Machine-learning estimates, not calculations

Compound & Space group & Case & Method & Remark & Result \\
\hline
2H-molybdenum disulfide & P6$_{3}$/mmc & Lu dopant on a Mo site adjacent to a Na dopant on a Mo site ($\mathrm{Lu_{Mo}}$–$\mathrm{Na_{Mo}}$) & surrogate DFT-HSE06 & shallow levels aren't counted & acceptor ionization energy (0/1−) 0.09 eV \\
alpha-Al2O3 & R-3c & Be on Al's site next to interstitial F & estimated DFT-HSE06 & shallow levels aren't counted & (1−/2−) thermodynamic transition level above the valence band edge 2.72 eV \\
cubic Y2O3 & Ia-3 & Nb on Y's site next to interstitial N & ML-estimated DFT-HSE06 & shallow levels aren't counted & (2−/3−) thermodynamic transition level above the valence band edge 4.96 eV \\
wurtzite aluminum nitride & P6$_{3}$mc & C dopant on a N site adjacent to the Li interstitial ($\mathrm{C_{N}}$–$\mathrm{Li_{i}}$) & ML-DFT-HSE06 & shallow levels aren't counted & (1+/0) thermodynamic transition level above the valence band edge 1.08 eV \\